Learned estimates of DFT results (not calculations).

Calculations on a neutral Co vacancy in La8Sc12Co5Ni10Pd5 (R-3m) (Co-rich) with ML-r²SCAN yield a formation energy of 0.5 eV.
Calculations on Vac_N[0] in tetragonal MnZr2N3 (I4/mmm) (N-rich conditions) with ML-r²SCAN yield a formation energy of 2.0 eV.
Calculations on Vac_Ni[0] in cubic nickel monosilicide (NiSi) (Pm-3m) (Ni-rich conditions) with ML-r²SCAN yield a formation energy of -0.2 eV.
Calculations on Vac_Sr[0] in tetragonal Ba7SrTi8O24 (I4mm) (Sr-rich conditions) with ML-r²SCAN yield a formation energy of 9.6 eV.
With ML-r²SCAN, we obtain for a neutral Hg vacancy in BaHg2As2 (P-3m1) (Hg-rich) a formation energy of 0.9 eV.
Calculations on Vac_O[0] in monoclinic Zn2Al2Hf5O15 (C2/m) (O-rich conditions) with ML-r²SCAN yield a formation energy of 5.5 eV.
With ML-r²SCAN, we obtain for Vac_Ta[0] in trigonal Ca3In3TaSi2O14 (P321) (Ta-rich conditions) a formation energy of 16.0 eV.
Calculations on Vac_La[0] in cubic La21Fe6Si4Bi7B8C12 (Fm-3m) (La-rich conditions) with ML-r²SCAN yield a formation energy of 2.8 eV.
With ML-r²SCAN, we obtain for Vac_Cs[0] in monoclinic CsYCu2OI4 (P2/m) (Cs-rich conditions) a formation energy of 3.6 eV.
With ML-r²SCAN, we obtain for Vac_P[0] in hexagonal NaEuP2S6 (P6_3mc) (P-rich conditions) a formation energy of 2.2 eV.
Calculations on a neutral Pd vacancy in Tc5PdAu2 (Amm2) (Pd-rich) with ML-r²SCAN yield a formation energy of 1.8 eV.
With ML-r²SCAN, we obtain for a neutral At vacancy in TaOAt2 (C2/m) (At-rich) a formation energy of 2.0 eV.
Calculations on Vac_Ge[0] in tetragonal Ge5OS9 (P-4) (Ge-rich conditions) with ML-r²SCAN yield a formation energy of 2.3 eV.
With ML-r²SCAN, we obtain for Vac_Nd[0] in orthorhombic NdGaB4 (Pbam) (Nd-rich conditions) a formation energy of 4.3 eV.
With ML-r²SCAN, we obtain for a neutral Y vacancy in Y2SnS5 (Imm2) (Y-rich) a formation energy of 8.6 eV.
With ML-r²SCAN, we obtain for Vac_S[0] in trigonal Li2Sr2Cd2SiS3 (P-3m1) (S-rich conditions) a formation energy of 5.1 eV.